## melt-quenched amorphous Zr–Sr–O (25.9 at.% Zr, 11.1 at.% Sr and 63 at.% O)
ML-r2SCAN+rVV10 results
remark: a learned potential made the glass
density: 5.07 g/cm³

## melt-quenched amorphous Hf–Mg–Zr–O (23.9 at.% Hf, 11.9 at.% Mg, 1.5 at.% Zr and 62.7 at.% O)
ML-r2SCAN+rVV10 results
remark: a learned potential made the glass
density: 7.86 g/cm³

## melt-quenched amorphous Zn–Si–O–N (42.9 at.% Zn, 7 at.% Si, 36.6 at.% O and 13.5 at.% N)
ML-r2SCAN+rVV10 results
remark: a learned potential made the glass
density: 4.98 g/cm³

## melt-quenched amorphous CoAgS (atomic ratio Co:Ag:S = 54:16:30)
ML-DFT (r2SCAN) results
remark: a learned potential made the glass
density: 7.44 g/cm³

## amorphous Zn52As48 oxide
ML-r2SCAN+rVV10 results
remark: a learned potential made the glass
density: 4.87 g/cm³

## melt-quenched amorphous In–Mg–O (29.1 at.% In, 13.7 at.% Mg and 57.3 at.% O)
ML-r2SCAN+rVV10 results
remark: a learned potential made the glass
density: 5.96 g/cm³

## a-ZrTi (atomic ratio Zr:Ti = 63:37)
ML-DFT (r2SCAN) results
remark: a learned potential made the glass
density: 5.90 g/cm³

## melt-quenched amorphous Sn–In–Al–O (16.5 at.% Sn, 16.1 at.% In, 4 at.% Al and 63.3 at.% O)
ML-r2SCAN+rVV10 results
remark: a learned potential made the glass
density: 6.44 g/cm³

## a-CoFeNiP (atomic ratio Co:Fe:Ni:P = 59:15:10:16)
ML-DFT (r2SCAN) results
remark: a learned potential made the glass
density: 8.10 g/cm³

## melt-quenched amorphous Zr–Hf–O (28.7 at.% Zr, 4.7 at.% Hf and 66.7 at.% O)
ML-r2SCAN+rVV10 results
remark: a learned potential made the glass
density: 6.09 g/cm³

## melt-quenched amorphous Zn–In–Ga–O (28.3 at.% Zn, 11.4 at.% In, 5.9 at.% Ga and 54.3 at.% O)
ML-r2SCAN+rVV10 results
remark: a learned potential made the glass
density: 5.91 g/cm³

## melt-quenched amorphous Ta–W–O (21.9 at.% Ta, 5.8 at.% W and 72.3 at.% O)
ML-r2SCAN+rVV10 results
remark: a learned potential made the glass
density: 6.91 g/cm³